# A fitted model's guesses for real and hypothetical materials (not calculations)

Formula; Symmetry; Method; Result
ZrSnSe; P4/nmm; ML-r²SCAN; permittivity at 633 nm (ε1) 12.2
La₂IrPtC; P4/mmm; ML-r²SCAN; interband ε2 (1 eV) 12.7